Calculated results with some random noise added

formula	space group	case	method	remark	result
monoclinic ZrO$_{2}$	P2$_{1}$/c	lanthanum dopant on a zirconium site complexed with the hydrogen interstitial (La$_{Zr}$–H$_{i}$)	approximate DFT-HSE06	the host may rearrange around La_Zr–H_i(+2)	E(+2/+1) - E$_{VBM}$ 0.55 eV
sapphire (Al$_{2}$O$_{3}$)	-	carbon dopant on an oxygen site complexed with a nitrogen dopant on an oxygen site (C$_{O}$–N$_{O}$)	approximate DFT-HSE06	the host may rearrange around C_O–N_O(+3)	E(+3/+2) - E$_{VBM}$ 2.8 eV
h-BN	-	nitrogen antisite on the boron site complexed with an oxygen dopant on a nitrogen site (N$_{B}$–O$_{N}$)	approximate DFT-HSE06	some electrons of N_B–O_N(-2) may be the host's own	E(−1/−2) - E$_{VBM}$ 4.58 eV